Compound	Theory	Remark	Electron barrier [eV]
Zr2Pd deposited on AlGaN2(0001)	ML-r2SCAN with HSE06 band edges	this method failed a lab check	1.28
Ag3Sn on BAs(110)	ML-r2SCAN with HSE06 band edges	this method failed a lab check	1.52